ML estimates for real and hypothetical materials

Ca2Sn3O8 (P63mc) | ML-r²SCANh | optical permittivity ε_opt 3.29
amorphous Ta33Si32Y29Ti6 oxide | ML-r²SCAN (remark: a learned potential made the glass) | predicted band gap Eg including band-tail states 3.65 eV
C2/m Ga2O3(100) on Fm-3m HfO2(111) | ML-r²SCAN+rVV10 (remark: this method failed a lab check) | separation work 1.26 J/m^2
(211)-oriented Hf6N8Nb surface (Fm-3m) | ML-r²SCAN+rVV10 | WF 3.35 eV